Estimates, from a fitted model

# ML-estimated high-frequency permittivity; ML-estimated Young's modulus [GPa]; ML-estimated volume per atom [Å³]
CaPbCl$_6$ | 3.42 19.2 28.9
CdCu2SnO4 | 4.91 89 13.68
RbVSiO5 | 3.35 99 14.53
EuC$_2$(SO)$_2$ | 3.85 35.4 17.75
BaNd$_2$Bi$_2$S$_7$ (space group R32, rhombohedral) | 9.6 71 25.4
B0.012In0.988As | 12.4 71 27.6
Eu2FeBr8 | 3.95 22.6 30.6
La$_2$Ga$_5$Ag$_3$O$_{12}$ | 4.08 120 13.23
Na$_4$RhICl$_6$ | 2.96 22.7 25.0
Hf$_{0.68}$Y$_{0.32}$O$_{1.9}$ | 4.23 238 12.22
Rb$_3$ZrF$_7$ | 2.00 36.0 18.74
In$_{0.1}$B$_{0.9}$P | 9.0 282 12.94
LiTb2RhS5 | 8.3 96 18.70
Gd$_2$MgO$_4$ | 4.07 185 13.02
Na1.92Ca0.08O3 | 2.39 46.3 13.14
Sr$_4$Hf$_3$O$_{10}$ (space group I4/mmm, tetragonal) | 3.84 213 14.27
ErPO$_3$ | 3.33 112 13.38
YbFe$_3$Bi$_4$O$_{12}$ | 6.1 115 13.21
Li$_{0.2}$Na$_{1.8}$CdP$_2$O$_7$ (space group P2$_1$/c, monoclinic) | 2.55 78 12.34
Sr$_{1.83}$Mg$_{0.9}$Ta$_{1.1}$O$_{6.39}$ | 3.82 216 12.61
TlCl$_3$ | 3.59 16.0 28.7
Rb$_3$Cd$_2$Cl$_7$ | 2.75 26.8 29.2
Al2FeSe4 | 6.0 55 23.2
EuZr$_3$Cl$_{14}$ | 3.24 21.0 28.4